Machine-learning estimates, not calculations

Within ML-r2SCAN+rVV10, Fm-3m Ag(111) on P42/mnm GeO2(101) (remark: this method failed a lab check: work of separation) is found to have a work of separation of 0.97 J m-2.

Within ML-r2SCAN+rVV10, a ZrTe(10-11) [P-6m2]/MgBr2(0001) [P-3m1] stack (remark: this method failed a lab check: work of separation) is found to have a work of separation of 0.43 J m-2.

a CuS(0001) [P63/mmc]/Ta5Ge3(110) [I4/mcm] stack was studied in ML-r2SCAN+rVV10, where its work of separation equals 3.41 J m-2.

Within ML-r2SCAN+rVV10, an Y2BiO2(103) [I4/mmm]/RbDyO2(10-14) [R-3m] stack (remark: this method failed a lab check: work of separation) is found to have a work of separation of 0.94 J m-2.

Within ML-r2SCAN+rVV10, a HfN(100) [Fm-3m]/SrAgP(10-14) [P63/mmc] stack (remark: this method failed a lab check: work of separation) is found to have a work of separation of 1.23 J m-2.

a PtTe2(0001) [P-3m1]/TaAs2(20-1) [C2/m] stack was studied in ML-r2SCAN+rVV10, where its work of separation equals 0.65 J m-2.

Within ML-r2SCAN+rVV10, a PdGe(011) [Pnma]/Bi2O2Te(112) [I4/mmm] stack (remark: this method failed a lab check: work of separation) is found to have a work of separation of 1.13 J m-2.

Within ML-r2SCAN+rVV10, a DyH2(110) [Fm-3m]/NbB(010) [Cmcm] stack is found to have a work of separation of 2.5 J m-2.

Within ML-r2SCAN+rVV10, a K2PtCl4(001) [P4/mmm]/PbSe(100) [Fm-3m] stack is found to have a work of separation of 0.22 J m-2.

Within ML-r2SCAN+rVV10, a Pd(110) [Fm-3m]/Sb(01-15) [R-3m] stack is found to have a work of separation of 3.19 J m-2.

Within ML-r2SCAN+rVV10, a TiB2(0001) [P6/mmm]/Na(110) [Im-3m] stack is found to have a work of separation of 1.91 J m-2.

Within ML-r2SCAN+rVV10, P6/mmm TaB2(10-11) on P63/mmc Zr3Al3C5(0001) is found to have a work of separation of 2.49 J m-2.